formula, symmetry, case, theory, remark, transition level ε(+1/0) measured from the VBM [eV]
KYTe2, No. 166, missing tellurium atom, ML-DFT-HSE06, further charges may be stable, 1.8
BaWTeO5F2, No. 14, hydrogen interstitial, ML-DFT-HSE06, further charges may be stable, 3.3
Cs3AmSb2O6, No. 164, cesium-on-americium antisite defect, ML-DFT-HSE06, further charges may be stable, 0.3
BiOCl, P4/nmm, Se on Cl's site, ML-r²SCAN+rVV10 with HSE06 band edges, further charges may be stable, 1.1
InGaS3, No. 36, silicon incorporated on the gallium sublattice, ML-r²SCAN+rVV10 with HSE06 band edges, further charges may be stable, 2.7
Sr7Ga4Ge2As10, No. 157, interstitial gallium, ML-r²SCAN+rVV10 with HSE06 band edges, further charges may be stable, 0.6
RhGeSe3, No. 148, fluorine incorporated on the selenium sublattice, ML-DFT-HSE06, further charges may be stable, 0.6
Ag2CdGeTe3Se, Cm, Rh on Cd's site, ML-r²SCAN+rVV10 with HSE06 band edges, further charges may be stable, 0.1